A fitted model's guesses (not first-principles results):

Calculations on BiTaO4(010) on Ta3N5(001) with ML-r2SCAN+rVV10 with HSE06 band edges yield a band offset VBM(BiTaO4) − VBM(Ta3N5) of -1.80 eV. With ML-r2SCAN+rVV10 with HSE06 band edges, we obtain for LiC(011) on tetragonal HfO2(101) a band offset VBM(LiC) − VBM(HfO2) of 0.76 eV. Calculations on HfPdSn(100) on ThOS(001) with ML-r2SCAN+rVV10 with HSE06 band edges yield a band offset VBM(HfPdSn) − VBM(ThOS) of 1.80 eV. Calculations on rhombohedral Al2O3(01-12) on Cu2HgSiTe4(110), coincidence cell 3 with ML-r2SCAN+rVV10 with HSE06 band edges yield a band offset VBM(Al2O3) − VBM(Cu2HgSiTe4) of -3.56 eV. With ML-r2SCAN+rVV10 with HSE06 band edges, we obtain for OsAs2(010) on SnO2(101), coincidence cell 3 a band offset VBM(OsAs2) − VBM(SnO2) of 1.96 eV. Calculations on RuGa2(010) on Ga2Te5(121) with ML-r2SCAN+rVV10 with HSE06 band edges yield a band offset VBM(RuGa2) − VBM(Ga2Te5) of 0.93 eV. With ML-r2SCAN+rVV10 with HSE06 band edges, we obtain for I4/mmm CaO2(001) on C2/m Zn2V2O7(111) a band offset VBM(CaO2) − VBM(Zn2V2O7) of 1.31 eV. With ML-r2SCAN+rVV10 with HSE06 band edges, we obtain for Ag2MoO4(111) on CaB2O4(001) a band offset VBM(Ag2MoO4) − VBM(CaB2O4) of 1.47 eV. Calculations on BiAlO3(11-20) on SrAu2O4(110) with ML-r2SCAN+rVV10 with HSE06 band edges yield a band offset VBM(BiAlO3) − VBM(SrAu2O4) of -0.15 eV. With ML-r2SCAN+rVV10 with HSE06 band edges, we obtain for InAs(110) on Na2HgO2(110) a band offset VBM(InAs) − VBM(Na2HgO2) of 2.25 eV. Calculations on Mg3Sb2(10-11) on Cs2HgO2(001), coincidence cell 2 with ML-r2SCAN+rVV10 with HSE06 band edges yield a band offset VBM(Mg3Sb2) − VBM(Cs2HgO2) of 2.41 eV. Calculations on Fm-3m LiF(100) on R-3 Ba2BiSbO6(01-12) with ML-r2SCAN+rVV10 with HSE06 band edges yield a band offset VBM(LiF) − VBM(Ba2BiSbO6) of -4.80 eV. Calculations on ScN(100) on BP(110), coincidence cell 2 with ML-r2SCAN+rVV10 with HSE06 band edges yield a band offset VBM(ScN) − VBM(BP) of 0.74 eV. With ML-r2SCAN+rVV10 with HSE06 band edges, we obtain for PtF4(100) on hexagonal MoTe2(0001) a band offset VBM(PtF4) − VBM(MoTe2) of -1.75 eV. Calculations on RbHoSe2(10-14) on FeP2(010) with ML-r2SCAN+rVV10 with HSE06 band edges (remark: 4f levels left out) yield a band offset VBM(RbHoSe2) − VBM(FeP2) of 0.01 eV. Calculations on Pnma MgB4(101) on Fm-3m Mg2Si(110), fit 2 with ML-r2SCAN+rVV10 with HSE06 band edges yield a band offset VBM(MgB4) − VBM(Mg2Si) of 0.63 eV. With ML-r2SCAN+rVV10 with HSE06 band edges, we obtain for TiO2(100) [P42/mnm] on InSe(0001) [P63/mmc], coincidence cell 2 a band offset VBM(TiO2) − VBM(InSe) of -2.54 eV. Calculations on Pnma SrGd2O4(001) on F-43m GaAs(110) with ML-r2SCAN+rVV10 with HSE06 band edges (remark: 4f levels left out) yield a band offset VBM(SrGd2O4) − VBM(GaAs) of -2.54 eV. Calculations on PbS(100) on GeAsSe(001) with ML-r2SCAN+rVV10 with HSE06 band edges yield a band offset VBM(PbS) − VBM(GeAsSe) of 1.63 eV. Calculations on LiI(100) on InI(010) with ML-r2SCAN+rVV10 with HSE06 band edges yield a band offset VBM(LiI) − VBM(InI) of -1.55 eV. With ML-r2SCAN+rVV10 with HSE06 band edges, we obtain for Ge(100) on KH(110) a band offset VBM(Ge) − VBM(KH) of 3.25 eV. Calculations on Ca3AsN(110) on cubic ZnS(110), coincidence cell 2 with ML-r2SCAN+rVV10 with HSE06 band edges yield a band offset VBM(Ca3AsN) − VBM(ZnS) of 2.21 eV. With ML-r2SCAN+rVV10 with HSE06 band edges, we obtain for PrScO3(100) on CaHBr(001) (remark: 4f levels left out) a band offset VBM(PrScO3) − VBM(CaHBr) of 0.18 eV. Calculations on MgTa2O6(100) on La2O2Te(101) with ML-r2SCAN+rVV10 with HSE06 band edges yield a band offset VBM(MgTa2O6) − VBM(La2O2Te) of -4.31 eV. With ML-r2SCAN+rVV10 with HSE06 band edges, we obtain for I-42d ZnGeP2(110) on Fd-3m ZnAl2S4(100) a band offset VBM(ZnGeP2) − VBM(ZnAl2S4) of 1.60 eV. With ML-r2SCAN+rVV10 with HSE06 band edges, we obtain for KMgF3(100) on monoclinic ZrO2(110) a band offset VBM(KMgF3) − VBM(ZrO2) of -2.96 eV. Calculations on Sr2Si(100) on CdCN2(01-12), coincidence cell 2 with ML-r2SCAN+rVV10 with HSE06 band edges yield a band offset VBM(Sr2Si) − VBM(CdCN2) of 2.07 eV. Calculations on CaO2(001) on KNbO3(010) with ML-r2SCAN+rVV10 with HSE06 band edges yield a band offset VBM(CaO2) − VBM(KNbO3) of 1.11 eV. With ML-r2SCAN+rVV10 with HSE06 band edges, we obtain for Pnma CaTiO3(010) on Fd-3m Si(111), fit 3 a band offset VBM(CaTiO3) − VBM(Si) of -2.95 eV. Calculations on Cu2O(110) on Si3Ge(112) [diamond structure (110)] with ML-r2SCAN+rVV10 with HSE06 band edges yield a band offset VBM(Cu2O) − VBM(Si3Ge) of -0.75 eV. Calculations on SiC(100) [F-43m] on GaP(110) with ML-r2SCAN+rVV10 with HSE06 band edges yield a band offset VBM(SiC) − VBM(GaP) of -0.82 eV. With ML-r2SCAN+rVV10 with HSE06 band edges, we obtain for Ba2PbO4(001) on Cu3NbSe4(100) a band offset VBM(Ba2PbO4) − VBM(Cu3NbSe4) of -0.55 eV.